Estimated by a model fitted to DFT

[ML-HSE06 hybrid DFT] bixbyite In2O3 (space group Ia-3), Al on In's site next to Sc on In's site (remark: shallow levels aren't counted): E(+/0) - E_VBM = 0.58 eV
[surrogate r2SCAN meta-GGA] boron monoarsenide (space group F-43m), Ta_i migration, zinc-blende, triply positive: migration barrier = 2.35 eV
[ML-estimated HSE06 hybrid DFT] α-Al2O3 (space group R-3c), In on Al's site next to Sc on Al's site: binding energy for Fermi energy at mid-gap (energy cost of separating the pair) = 0.06 eV
[ML-predicted HSE06 hybrid DFT] quartz (silicon(IV) oxide) (space group P3221), Cu–Te defect pair (Cu_i–Te_O): binding energy for (Te_O–Cu_i)••• from Te_O• + Cu_i•• (energy cost of separating the pair) = -0.91 eV